Surrogate-model predictions

the CsCl-type TbZn(100)/NaCl-type LaBi(100) interface was studied in ML-r2SCAN+rVV10, where its work of separation equals 1.62 J/m².
the monoclinic LaTaO<sub>4</sub>(001)/cubic LaAlO<sub>3</sub>(110) interface was studied in ML-r2SCAN+rVV10, where its work of separation equals 1.85 J/m².
Within ML-r2SCAN+rVV10, the W<sub>5</sub>Si<sub>3</sub>(101)/Rh(001) interface (remark: this method has passed no lab check, and failed one on pairs that react) is found to have a work of separation of 5.31 J/m².
the hexagonal InN(10-10)/orthorhombic ZnGeN<sub>2</sub>(010) interface was studied in ML-r2SCAN+rVV10, where its work of separation equals 2.09 J/m².
Within ML-r2SCAN+rVV10, the rhombohedral Ni<sub>3</sub>Se<sub>2</sub>(10-11)/rhombohedral NiS(11-20) interface is found to have a work of separation of 0.96 J/m².
Within ML-r2SCAN+rVV10, the cubic ZrMo<sub>2</sub>(111)/tetragonal TiSb<sub>2</sub>(112) interface is found to have a work of separation of 3.98 J/m².
P21/c TaON(100) on P42/nmc HfO2(001) was studied in ML-r2SCAN+rVV10, where its work of separation equals 3.16 J/m².
the orthorhombic CsS(101)/orthorhombic ZnSiN<sub>2</sub>(010) interface was studied in ML-r2SCAN+rVV10, where its work of separation equals 0.43 J/m².
the cubic ZnGa<sub>2</sub>O<sub>4</sub>(100)/orthorhombic Sr<sub>2</sub>In<sub>2</sub>O<sub>5</sub>(100) interface was studied in ML-r2SCAN+rVV10, where its work of separation equals 3.49 J/m².
Within ML-r2SCAN+rVV10, the rock-salt TbN(100)/cubic MgAl<sub>2</sub>O<sub>4</sub>(100) interface is found to have a work of separation of 2.01 J/m².
Within ML-r2SCAN+rVV10, the cubic YPt<sub>3</sub>(110)/tetragonal AlInAs<sub>2</sub>(001) [zincblende (100)] interface (remark: this method failed a lab check: work of separation) is found to have a work of separation of 2.41 J/m².
Fm-3m Yb(110) on Fm-3m NdTe(100) was studied in ML-r2SCAN+rVV10, where its work of separation equals 1.03 J/m².